These calculated values have been blurred a little, so none is exact

h-BN in P63/mmc, complex of a B vacancy and a missing N atom by approximate HSE06 (remark: the host may rearrange around v_B–v_N(-2); v_B can rearrange into a lower defect) → binding energy of the pair in charge state -2 5.36 eV
polar orthorhombic HfO2 in Pca21, H at an interstitial site as a nearest neighbour of Mg on the Hf sublattice by approximate HSE06 (remark: the host may rearrange around Mg_Hf(0)) → binding energy in the neutral charge state 5.05 eV
β-Ga2O3, nearest-neighbor pair of N substituting for O and C in place of one O atom by approximate HSE06 → binding energy (attraction positive) for C_O(+3) + N_O(0) → C_O–N_O(+3) 3.35 eV
4H-SiC, C_i interstitial next to a F_i interstitial by approximate HSE06 (remark: the host may rearrange around C_i–F_i(+3)) → charge-conserving binding energy for C_i(+2) + F_i(+1) → C_i–F_i(+3) 1.78 eV